## SrY₉Zr₂O₃ (space group Pm-3m, #221)
ML-r2SCAN results
square root of the mean-square Fermi velocity: 2.42 ×10⁵ m/s

## FeGeAsSe (space group P4/nmm)
ML-r2SCAN+rVV10 results
square root of the mean-square Fermi velocity: 4.24 ×10⁵ m/s

## TiAuGa (space group Fmm2, #42)
ML-r2SCAN results
square root of the mean-square Fermi velocity: 3.00 ×10⁵ m/s

## La6SbP2Te3 (space group C2/m)
ML-r2SCAN+rVV10 results
square root of the mean-square Fermi velocity: 4.51 ×10⁵ m/s

## Cu2SnTaTe5 (space group Cm)
ML-r2SCAN+rVV10 results
square root of the mean-square Fermi velocity: 3.46 ×10⁵ m/s

## Ba5Bi (space group Cmmm)
ML-r2SCAN results
square root of the mean-square Fermi velocity: 2.94 ×10⁵ m/s

## ErFe₅Al₇ (space group Imm2, #44)
ML-r2SCAN results
square root of the mean-square Fermi velocity: 3.78 ×10⁵ m/s

## Y₂SrCaAu (space group P4/mmm, #123)
ML-r2SCAN results
square root of the mean-square Fermi velocity: 2.78 ×10⁵ m/s

## ordered Hf₀.₅Zr₁.₅Cu (space group P4/mmm, #123)
ML-r2SCAN results
square root of the mean-square Fermi velocity: 3.52 ×10⁵ m/s

## CaIr₆Sn₆ (space group Immm, #71)
ML-r2SCAN results
square root of the mean-square Fermi velocity: 6.30 ×10⁵ m/s

## ZnMoIr (space group Imma)
ML-r2SCAN results
square root of the mean-square Fermi velocity: 5.65 ×10⁵ m/s

## La11Zn5Ni12Hg (space group R-3)
ML-r2SCAN results
square root of the mean-square Fermi velocity: 2.24 ×10⁵ m/s

## MgCoZn₄ (space group Imma, #74)
ML-r2SCAN results
square root of the mean-square Fermi velocity: 5.60 ×10⁵ m/s

## ZrTi₂ZnNiPt₂ (space group R-3, #148)
ML-r2SCAN results
square root of the mean-square Fermi velocity: 2.29 ×10⁵ m/s

## Sr₃Cu₉Zn₂ (space group Immm, #71)
ML-r2SCAN results
square root of the mean-square Fermi velocity: 6.13 ×10⁵ m/s

## Mg₃ZnSi₃Rh₁₇ (space group Pm, #6)
ML-r2SCAN results
square root of the mean-square Fermi velocity: 2.94 ×10⁵ m/s

## Au11As3 (space group Amm2)
ML-r2SCAN results
square root of the mean-square Fermi velocity: 6.54 ×10⁵ m/s

## ZrNiZn (space group Immm, #71)
ML-r2SCAN results
square root of the mean-square Fermi velocity: 4.09 ×10⁵ m/s

## Pt2CoAl3 (space group Pmc21)
ML-r2SCAN results
square root of the mean-square Fermi velocity: 5.57 ×10⁵ m/s

## Ca₂Y₄Ni₉Sn₁₅ (space group Cmc2₁, #36)
ML-r2SCAN results
square root of the mean-square Fermi velocity: 4.00 ×10⁵ m/s

## Zr2RuGe3 (space group Cm)
ML-r2SCAN results
square root of the mean-square Fermi velocity: 3.24 ×10⁵ m/s

## CdFeCoP2 (space group I-4m2)
ML-r2SCAN results
square root of the mean-square Fermi velocity: 3.93 ×10⁵ m/s

## NdIr₄Ge (space group F-43m, #216)
ML-r2SCAN results
square root of the mean-square Fermi velocity: 2.50 ×10⁵ m/s

## ScMgGa₄ (space group Immm, #71)
ML-r2SCAN results
square root of the mean-square Fermi velocity: 7.83 ×10⁵ m/s

## Ac₆Ga₃SnGe₂Te₆ (space group P1, #1)
ML-r2SCAN results
square root of the mean-square Fermi velocity: 3.45 ×10⁵ m/s

## Mg₃Sn₄Pd₃ (space group Cmmm, #65)
ML-r2SCAN results
square root of the mean-square Fermi velocity: 7.70 ×10⁵ m/s

## ordered SrMg₀.₅Zn₁.₅ (space group Cmcm, #63)
ML-r2SCAN results
square root of the mean-square Fermi velocity: 4.64 ×10⁵ m/s

## thallium sesquioxide (Tl₂O₃) (space group Cmmm, #65)
ML-r2SCAN results
square root of the mean-square Fermi velocity: 2.22 ×10⁵ m/s

## BaPdCuAl₂ (space group P4/nmm, #129)
ML-r2SCAN results
square root of the mean-square Fermi velocity: 5.49 ×10⁵ m/s

## V₄Mn₃Rh (space group P4/mmm, #123)
ML-r2SCAN results
square root of the mean-square Fermi velocity: 3.42 ×10⁵ m/s

## LaZnAs₃ (space group I4mm, #107)
ML-r2SCAN results
square root of the mean-square Fermi velocity: 9.8 ×10⁵ m/s

## Mn₂CrIr (space group P4/mmm, #123)
ML-r2SCAN results
square root of the mean-square Fermi velocity: 5.36 ×10⁵ m/s